Estimates for ideal, clean interfaces

[estimated r2SCAN+rVV10] LaCu2 (0001) [P6/mmm]/HfO2 (111) [Fm-3m] interface (remark: this method failed a lab check: work of separation): work of separation = 1.17 J/m²
[estimated r2SCAN+rVV10] Ge (110) [Fd-3m]/NaCl (110) [Fm-3m] interface: work of separation = 0.55 J/m²
[estimated r2SCAN+rVV10] Fd-3m YPt2(100) on P-43m Cu3TaSe4(110) (remark: this method failed a lab check: work of separation): work of separation = 1.72 J/m²
[estimated r2SCAN+rVV10] Pmc21 ScAlN2(010) [wurtzite (10-10)] on Fm-3m CdF2(111): work of separation = 1.78 J/m²
[estimated r2SCAN+rVV10] Fm-3m ThGe(100) on R-3m Ti8C5(0001): work of separation = 3.04 J/m²
[estimated r2SCAN+rVV10] Cu2GeTe3 (010) [Imm2]/MgGeP2 (100) [I-42d] interface (remark: this method failed a lab check: work of separation): work of separation = 0.78 J/m²
[estimated r2SCAN+rVV10] Na2PtO2 (011) [Immm]/MgCl2 (0001) [P-3m1] interface: work of separation = 0.27 J/m²
[estimated r2SCAN+rVV10] Fm-3m SnF3(100) on R-3m KNdS2(10-14): work of separation = 0.59 J/m²
[estimated r2SCAN+rVV10] Fm-3m Rh2P(110) on P63/mmc SrAgP(10-10) (remark: this method failed a lab check: work of separation): work of separation = 1.55 J/m²
[estimated r2SCAN+rVV10] TiB (101) [Pnma]/BiCuS2 (001) [Pnma] interface (remark: this method failed a lab check: work of separation): work of separation = 3.42 J/m²
[estimated r2SCAN+rVV10] Ge (110) [Fd-3m]/CaP (10-10) [P-62m] interface: work of separation = 1.69 J/m²
[estimated r2SCAN+rVV10] PtSb (10-11) [P63/mmc]/Nb4N5 (100) [I4/m] interface: work of separation = 2.03 J/m²
[estimated r2SCAN+rVV10] Ta (110) [Im-3m]/AlNbO4 (001) [C2/m] interface (remark: this method failed a lab check: work of separation): work of separation = 1.97 J/m²
[estimated r2SCAN+rVV10] P21/c MoO2(010) on P-3m1 Sc2C(10-10): work of separation = 2.64 J/m²
[estimated r2SCAN+rVV10] NiSb2 (010) [Pnnm]/BaSb2O6 (10-11) [P-31m] interface (remark: this method failed a lab check: work of separation): work of separation = 0.66 J/m²
[estimated r2SCAN+rVV10] NiSi2 (111) [Fm-3m]/MoSe2 (0001) [P63/mmc] interface (remark: this method failed a lab check: work of separation): work of separation = 0.38 J/m²
[estimated r2SCAN+rVV10] PtSi (101) [Pnma]/Co2FeAl (111) [Fm-3m] interface: work of separation = 4.47 J/m²
[estimated r2SCAN+rVV10] P6222 NbSi2(10-10) on I-42d AgInTe2(110) (remark: this method failed a lab check: work of separation): work of separation = 1.6 J/m²
[estimated r2SCAN+rVV10] I4/m Ti5Se4(100) on P63/mmc Ta2GaC(0001): work of separation = 2.13 J/m²
[estimated r2SCAN+rVV10] Al (001)/PdCoO2 (01−12) (delafossite structure) interface (remark: this method has passed no lab check, and failed one on pairs that react): work of separation = 2.81 J/m²
[estimated r2SCAN+rVV10] W2B (101) [I4/mcm]/Nd (0001) [P63/mmc] interface: work of separation = 3.42 J/m²
[estimated r2SCAN+rVV10] P63/m Nb3Se4(10-10) on Pnma SrY2O4(001) (remark: this method failed a lab check: work of separation): work of separation = 1.59 J/m²
[estimated r2SCAN+rVV10] P-421c Pd4Se(100) on I-42d CuBSe2(101) (remark: this method failed a lab check: work of separation): work of separation = 2.06 J/m²
[estimated r2SCAN+rVV10] DyH2 (111) [Fm-3m]/LaP (100) [Fm-3m] interface (remark: this method failed a lab check: work of separation): work of separation = 1.15 J/m²